Estimates for ideal, clean interfaces

Crystal, Method, Remark, Work of separation [J/m²]
LaRh(001) [Cmcm] with a ThGe(100) [Fm-3m] overlayer, surrogate r2SCAN+rVV10, -, 2.1
Pm-3m LaCd(110) on Pm-3m NdCd(100), surrogate r2SCAN+rVV10, -, 1.8
Sc(0001) on LiTaO3(11−20) (lithium niobate structure), surrogate r2SCAN+rVV10, this method failed a lab check: a work of adhesion's change between two substrates, 2.6
CuInS2(110) [I-42d] with a TaTe4(100) [P4/mcc] overlayer, surrogate r2SCAN+rVV10, this method failed a lab check: work of separation, 0.4
Ag(111) [Fm-3m] with an Ir2P(111) [Fm-3m] overlayer, surrogate r2SCAN+rVV10, -, 2.5
Ti(10-10) [P6_3/mmc] with a NbGa3(112) [I4/mmm] overlayer, surrogate r2SCAN+rVV10, -, 4
AuSn(0001) [P6_3/mmc] with a Pd3S(110) [Cmcm] overlayer, surrogate r2SCAN+rVV10, -, 2.4
WS2(0001) [P6_3/mmc] with a Nb3B4(001) [Immm] overlayer, surrogate r2SCAN+rVV10, this method failed a lab check: work of separation, 1.4